N5Sn4 (I4/m) by ML-r²SCAN -> visible light transmission (VLT) through a 10 nm film 62.2 %
Eu3InIrPd (P-62m) by ML-r²SCAN -> ε1 at 633 nm -0.4
Y6TaSn2 (I212121) by ML-r²SCAN -> S-wave velocity VS 2.34 km s⁻¹
Sr3La3Be5Si3Pd4 (R3) by ML-r²SCAN -> average interband contribution to Im(ε) in the 800–2500 nm range 27.1
Sc7InCo4As4 (P6_3/mmc) by ML-r²SCAN -> largest principal plasma frequency 2.37 eV
CaZn2V2O8 (R-3) by ML-r²SCAN shifted to the HSE06 gap -> ideal solar cell efficiency for a 0.5 μm thick absorber with direct absorption only 0.1 %
ScMo2AlC2 MAX phase by ML-r²SCAN -> reflectance at a wavelength of 550 nm 44.0 %
Y(0001) on top of Ti-terminated Ti3SiC2(0001) by ML-r²SCAN+rVV10 (remark: this method failed a lab check) -> contact angle 0 degrees
HgGa34PtSe36 (Cm) by ML-r²SCAN+rVV10 -> E_coh per atom 3.51 eV per atom
NiZnGe (P4_2/mmc) by ML-r²SCAN -> volume-specific absorption cross-section σ_abs/V of a small sphere in H₂O (400–700 nm) 19.9 μm²/μm³
Zr2Co2Zn (P4/mbm) by ML-r²SCAN -> reflectance at a wavelength of 633 nm 56.7 %
NbCrMo3W (P3m1) by ML-r²SCAN -> imaginary dielectric function ε2 (interband only) at 1 eV 46.0